Rough figures, taken from calculations and perturbed at random.

The table lists the approximate PBE0 transition level above valence band (+1/0) for C on the N site next to O on the N site in h-BN as 1.70 eV.
The approximate r2SCAN with HSE06 band edges prediction for the electron barrier of IrO2 on AlN(10-10) (remark: this method failed its lab check) is 3.00 eV.
Approximate hybrid DFT (HSE06) | Ca on the La site next to N on the O site in rhombohedral perovskite LaAlO₃ | binding energy (positive if they attract) (Ca_La(-1) + N_O(+3) → Ca_La–N_O(+2)) | 1.09 eV
Approximate hybrid DFT (HSE06) | C on the O site next to In on the Ga site in β-Ga₂O₃ (C2/m) (remark: the host may rearrange around C_O–In_Ga(+2)) | metastable transition level below conduction band (+2/+1) | 1.56 eV
The approximate hybrid DFT (HSE06) number for the metastable transition level below conduction band (-1/-2) of C on the Al site next to an interstitial H atom in α-Al₂O₃ (remark: C_Al–H_i(-2) has rearranged away from the named sites) is about 2.5 eV.
Estimated migration barrier (along [0 0 1]) for the La–vacancy pair moving on the Hf sublattice in monoclinic HfO₂ (q = -5) (approximate hybrid DFT (HSE06)): 3.11 eV.
System: a substitutional As atom next to a substitutional O atom in cubic diamond (C) (remark: As_C–O_C(0) has rearranged away from the named sites); functional: approximate hybrid DFT (HSE06); transition level above valence band (+1/0): about 2.25 eV.
The approximate dielectric-dependent hybrid with spin–orbit coupling result for the electron barrier from the first layer into the second of the junction between β-AlₓIn₁₋ₓGaO₃ (x = 0.75) and β-Ga₂O₃, coherently strained to (010)-oriented β-Al₁.₂₅Ga₀.₇₅O₃ is about -0.4 eV.
For Cl on the O site next to Zn on the Al site in corundum (Al₂O₃), approximate hybrid DFT (HSE06) gives the transition level above valence band (+2/+1) as 0.61 eV.
Entry for a bilayer with WTeSe on top of BiOBr (remark: this method failed a lab check: barrier for holes): approximate r2SCAN+rVV10 with HSE06 band edges hole barrier from the lower sheet into the upper = -3.32 eV.
Approximate hybrid DFT (HSE06) puts the segregation energy (from the interior of GaN) for cadmium sitting on gallium or indium sites where the In₀.₂₅Ga₀.₇₅N layer meets the underlying GaN(0001) (impurity sheet density 2.85×10¹⁴ cm⁻²) (remark: a nearly equal site gives another shift) at -0.2 eV.
Our approximate r2SCAN with hybrid band edges estimate of the electron barrier for the Al₀.₉Pr₀.₁O₁.₅–GaN interface (remark: a learned potential made the glass; this method failed a lab check: barrier for electrons; 4f levels left out) is about 2.7 eV.
The approximate DFT (r2SCAN) number for the free energy of segregation to grain boundaries of Ti dissolved in Mo at 550 K is -0.2 eV.
For the segregation energy (from the interior of Ge) for P in place of Ge or Si at the interface of Ge on Si(001) (1.69×10¹⁴ per cm²), the approximate DFT (r2SCAN) value is -0.3 eV.
Question: For In0.0625Al0.9375As0.3125Sb0.6875/Al0.9375Ga0.0625Sb on GaSb(001), what is the electron barrier from the first layer into the second in approximate HSE06 with spin–orbit coupling? Answer: about 0.61 eV.
The binding energy (positive if they attract) (N_i(0) + N_i(0) → N_i–N_i(0)) obtained with approximate hybrid DFT (HSE06) for a N interstitial next to a N interstitial in wurtzite GaN is 1.77 eV.
Note on Ta on the Hf site next to an interstitial H atom in monoclinic HfO₂ (P2₁/c): metastable transition level below conduction band (+1/0) with approximate hybrid DFT (HSE06) is about 2.8 eV.
